Estimates, from a fitted model

NpO3 (RT): ML-estimated enthalpy of formation from the elements = -3.0 eV/atom